Estimates for ideal, clean interfaces

When Pm-3m Ti3InN(100) on P-3m1 Ti2O(0001) is calculated with ML-predicted r²SCAN+rVV10, the ideal work of separation is 4.1 J/m2.
When an orthorhombic Cu3Sn (021)/tetragonal Nb3B2 (111) junction is calculated with ML-predicted r²SCAN+rVV10, the ideal work of separation is 3.7 J/m2.
We ran ML-predicted r²SCAN+rVV10 on a cubic MgAu (111)/trigonal Sc2C (0001) junction and found that its ideal work of separation is 2.7 J/m2.
We ran ML-predicted r²SCAN+rVV10 on a Sc (0001) coating on Ni2B (101) (remark: this method has passed no lab check, and failed one on pairs that react) and found that its ideal work of separation is 4.5 J/m2.
We ran ML-predicted r²SCAN+rVV10 on a β′-NbRu (110)/cubic Laves phase PrPt2 (111) junction and found that its ideal work of separation is 3.6 J/m2.
We ran ML-predicted r²SCAN+rVV10 on an orthorhombic Ca3VN3 (010)/zinc-blende ZnTe (111)A junction and found that its ideal work of separation is 0.8 J/m2.
When Fm-3m Ir2P(100) on R-3m NaYS2(0001) is calculated with ML-predicted r²SCAN+rVV10 (remark: this method failed a lab check: work of separation), the ideal work of separation is 0.5 J/m2.
We ran ML-predicted r²SCAN+rVV10 on a Li (110) coating on Sc-terminated ScB2 (11−21) (remark: this method has passed no lab check, and failed one on pairs that react) and found that its ideal work of separation is 1.5 J/m2.